Within ML-r²SCAN, GaTi5Ce2LiO15 in No. 47 is found to have a formation energy of -3.26 eV/atom.